Predictions of a model fitted to DFT for possibly hypothetical materials (not calculations).

| Crystal | Functional | Remark | E<sub>form</sub> [eV/atom] |
|---|---|---|---|
| a-Mg<sub>0.13</sub>B<sub>0.87</sub> | ML-r²SCAN | a learned potential made the glass | 0.0 |